Approximate values from a learned model for known or invented materials (not first-principles results):

[an ML model of the study of a defect (r²SCAN+rVV10, against HSE06's band edges)] CuAl3As2Se2 (P-4m2), interstitial Al (remark: further charges may be stable): defect formation energy (DFE) with EF at the center of the band gap, under defect-favoring growth conditions = 4.01 eV
[ML-r²SCAN with HSE06 band edges] GeTa2O6 (C2/c, No. 15), native O interstitial, in the growth environment that most promotes this defect (remark: further charges may be stable): formation energy ΔEf with the Fermi level at the center of the bandgap = 2.31 eV
[ML-r²SCAN with HSE06 band edges] MgGa2O4 (P4122), N on O's site, in the growth that favours it most (remark: further charges may be stable): formation energy ΔEf with the Fermi level at the center of the bandgap = 2.50 eV
[ML-r²SCAN with HSE06 band edges] FeAsS (P21/c), S vacancy, in the growth that favours it most (remark: further charges may be stable): formation energy ΔEf with the Fermi level at the center of the bandgap = 3.00 eV
[an ML model of the study of a defect (r²SCAN, against HSE06's band edges, with one trapped carrier's self-interaction removed)] Sr2PtTiO6 (P21/c, No. 14), Ho incorporated on the Sr sublattice (remark: further charges may be stable): defect formation energy (DFE) with EF at the center of the band gap, under defect-favoring growth conditions = 0.90 eV
[an ML model of the study of a defect (r²SCAN+rVV10, against HSE06's band edges)] BiIn3S4 (Cc, No. 9), H interstitial (remark: further charges may be stable): defect formation energy (DFE) with EF at the center of the band gap, under defect-favoring growth conditions = 0.49 eV
[ML-r²SCAN+rVV10 with HSE06 band edges] YIn3Se6 (P21/m, No. 11), Se vacancy, in the growth environment that most promotes this defect (remark: further charges may be stable): formation energy ΔEf with the Fermi level at the center of the bandgap = 0.23 eV
[ML-r²SCAN with HSE06 band edges] barium yttrium oxide (BaY2O4) (Fd-3m, No. 227), Y-on-Ba antisite, in the growth environment that most promotes this defect (remark: further charges may be stable): formation energy ΔEf with the Fermi level at the center of the bandgap = -0.81 eV
[ML-r²SCAN with HSE06 band edges] Ca2MgO3 (P-3m1, No. 164), N incorporated on the O sublattice, in the growth environment that most promotes this defect (remark: further charges may be stable): formation energy ΔEf with the Fermi level at the center of the bandgap = 1.08 eV
[ML-r²SCAN+rVV10 with HSE06 band edges] Cu2CdSiTe4 (I-42m), N on Te's site, in the growth that favours it most (remark: further charges may be stable): formation energy ΔEf with the Fermi level at the center of the bandgap = 3.25 eV
[ML-r²SCAN with HSE06 band edges] BiCuSe2 (Pnma, No. 62), native Se interstitial, in the growth environment that most promotes this defect (remark: further charges may be stable): formation energy ΔEf with the Fermi level at the center of the bandgap = 1.82 eV
[ML-r²SCAN with HSE06 band edges] Sr6CaHf(BO3)6 (R-3, No. 148), Fe incorporated on the Hf sublattice, in the growth environment that most promotes this defect (remark: further charges may be stable): formation energy ΔEf with the Fermi level at the center of the bandgap = -0.56 eV
[an ML model of the study of a defect (r²SCAN, against HSE06's band edges, with one trapped carrier's self-interaction removed)] Ba3PtZrSe2S4 (P21/c, No. 14), K incorporated on the Ba sublattice (remark: further charges may be stable): defect formation energy (DFE) with EF at the center of the band gap, under defect-favoring growth conditions = 0.01 eV
[an ML model of the study of a defect (r²SCAN, against HSE06's band edges, with one trapped carrier's self-interaction removed)] Mg2Ni3O8 (C2/m, No. 12), Co incorporated on the Ni sublattice (remark: further charges may be stable): defect formation energy (DFE) with EF at the center of the band gap, under defect-favoring growth conditions = 0.14 eV
[ML-r²SCAN with HSE06 band edges] La4Zr3O12 (P1, No. 1), Mn incorporated on the Zr sublattice, in the growth environment that most promotes this defect (remark: further charges may be stable): formation energy ΔEf with the Fermi level at the center of the bandgap = 0.95 eV
[ML-r²SCAN with HSE06 band edges] calcium fluoride (CaF2) (Pnma, No. 62), Cl incorporated on the F sublattice, in the growth environment that most promotes this defect (remark: further charges may be stable): formation energy ΔEf with the Fermi level at the center of the bandgap = 1.28 eV
[an ML model of the study of a defect (r²SCAN, against HSE06's band edges, with one trapped carrier's self-interaction removed)] KNiO2 (P-1), interstitial Li (remark: further charges may be stable): defect formation energy (DFE) with EF at the center of the band gap, under defect-favoring growth conditions = 0.86 eV
[an ML model of the study of a defect (r²SCAN+rVV10, against HSE06's band edges, with one trapped carrier's self-interaction removed)] ordered Mg0.5Zn0.5Te (P-4m2, No. 115), Na incorporated on the Mg sublattice (remark: further charges may be stable): defect formation energy (DFE) with EF at the center of the band gap, under defect-favoring growth conditions = 0.41 eV
[ML-r²SCAN with HSE06 band edges] zinc metastannate (ZnSnO3) (R-3, No. 148), Ce incorporated on the Zn sublattice, in the growth environment that most promotes this defect (remark: further charges may be stable): formation energy ΔEf with the Fermi level at the center of the bandgap = -1.26 eV
[ML-r²SCAN+rVV10 with HSE06 band edges] CdIn2GeAs4 (I-42m), Cd on In's site, in the growth that favours it most (remark: further charges may be stable): formation energy ΔEf with the Fermi level at the center of the bandgap = 0.41 eV
[ML-r²SCAN with HSE06 band edges] zinc diphosphide (ZnP2) (P43212, No. 96), Ge incorporated on the P sublattice, in the growth environment that most promotes this defect (remark: further charges may be stable): formation energy ΔEf with the Fermi level at the center of the bandgap = 0.95 eV
[ML-r²SCAN+rVV10 with HSE06 band edges] ordered CdSe0.75S0.25 (Pmn21, No. 31), Br incorporated on the S sublattice, in the growth environment that most promotes this defect (remark: further charges may be stable): formation energy ΔEf with the Fermi level at the center of the bandgap = -0.28 eV
[ML-r²SCAN+rVV10 with HSE06 band edges] Ag3VSe3S (R3m), interstitial Br, in the growth that favours it most (remark: further charges may be stable): formation energy ΔEf with the Fermi level at the center of the bandgap = 1.36 eV
[an ML model of the study of a defect (r²SCAN, against HSE06's band edges, with one trapped carrier's self-interaction removed)] Ba3SiO (Pnma, No. 62), Ti incorporated on the Ba sublattice (remark: further charges may be stable): defect formation energy (DFE) with EF at the center of the band gap, under defect-favoring growth conditions = 2.15 eV
[ML-r²SCAN with HSE06 band edges] CdGeP2 (I-42d), Al on Ge's site, in the growth that favours it most (remark: further charges may be stable): formation energy ΔEf with the Fermi level at the center of the bandgap = 0.07 eV
[an ML model of the study of a defect (r²SCAN, against HSE06's band edges)] ordered Ga1.75Al0.25O3 (P-1, No. 2), H interstitial (remark: further charges may be stable): defect formation energy (DFE) with EF at the center of the band gap, under defect-favoring growth conditions = 0.18 eV
[ML-r²SCAN with HSE06 band edges] half-Heusler yttrium platinum antimonide, Mn incorporated on the Sb sublattice, in the growth environment that most promotes this defect (remark: further charges may be stable): formation energy ΔEf with the Fermi level at the center of the bandgap = 1.14 eV
[ML-r²SCAN with HSE06 band edges] LiCuO (I4/mmm, No. 139), Al incorporated on the Cu sublattice, in the growth environment that most promotes this defect (remark: further charges may be stable): formation energy ΔEf with the Fermi level at the center of the bandgap = 5.07 eV
[an ML model of the study of a defect (r²SCAN+rVV10, against HSE06's band edges)] indium arsenide (InAs) (F-43m, No. 216), Ag interstitial (remark: further charges may be stable): defect formation energy (DFE) with EF at the center of the band gap, under defect-favoring growth conditions = 0.82 eV
[ML-r²SCAN+rVV10 with HSE06 band edges] Mg2ScCr3Se8 (R-3m, No. 166), Cr-on-Se antisite, in the growth environment that most promotes this defect (remark: further charges may be stable): formation energy ΔEf with the Fermi level at the center of the bandgap = 3.09 eV
[ML-r²SCAN with HSE06 band edges] Zn5SeS4 (I-4m2), P on S's site, in the growth that favours it most (remark: further charges may be stable): formation energy ΔEf with the Fermi level at the center of the bandgap = 0.49 eV
[ML-r²SCAN+rVV10 with HSE06 band edges] SiSeS (Cmmm), F on S's site, in the growth that favours it most (remark: further charges may be stable): formation energy ΔEf with the Fermi level at the center of the bandgap = 1.71 eV